Predictions of a model fitted to DFT for known or invented materials:

With ML-DFT-r2SCAN, we obtain for Cu with Ti in solid solution (800 K) a ΔG_seg at grain boundaries of -0.4 eV. Calculations on Pd with H in solid solution (600 K) with ML-DFT-r2SCAN yield a ΔG_seg at grain boundaries of -0.1 eV. Calculations on Ir with Ti in solid solution (800 K) with ML-DFT-r2SCAN yield a ΔG_seg at grain boundaries of -0.2 eV. With ML-DFT-r2SCAN, we obtain for Ag with Sn in solid solution (400 K) a ΔG_seg at grain boundaries of -0.2 eV. Calculations on Pt with Co in solid solution (800 K) with ML-DFT-r2SCAN yield a ΔG_seg at grain boundaries of 0.0 eV. Calculations on Rh with Ru in solid solution (900 K) with ML-DFT-r2SCAN yield a ΔG_seg at grain boundaries of -0.1 eV. Calculations on Ru in Al at 400 K with ML-DFT-r2SCAN yield a ΔG_seg at grain boundaries of -0.5 eV. With ML-DFT-r2SCAN, we obtain for Al with Hg in solid solution (750 K) a ΔG_seg at grain boundaries of -0.4 eV. With ML-DFT-r2SCAN, we obtain for Au in Pt at 850 K a ΔG_seg at grain boundaries of -0.1 eV. Calculations on Ag with Br in solid solution (850 K) with ML-DFT-r2SCAN yield a ΔG_seg at grain boundaries of -0.5 eV. Calculations on Br in Pt at 900 K with ML-DFT-r2SCAN yield a ΔG_seg at grain boundaries of -0.9 eV. Calculations on Cu with Au in solid solution (550 K) with ML-DFT-r2SCAN yield a ΔG_seg at grain boundaries of -0.3 eV.